Machine-learning estimates, not calculations

crystal & method & work of separation [J/m²] \\
\hline
AlAs(110) grown on KErS$_2$(10$\bar{1}$4) & surrogate r2SCAN+rVV10 & 0.66 \\
PaN(111) grown on LaPb$_3$(111) & surrogate r2SCAN+rVV10 & 2.34 \\
AlTi$_4$N$_3$(0001) grown on LaSn$_3$(111) & surrogate r2SCAN+rVV10 & 3.17 \\
BaH$_2$(001) grown on BeO(10$\bar{1}$0) & surrogate r2SCAN+rVV10 & 0.68 \\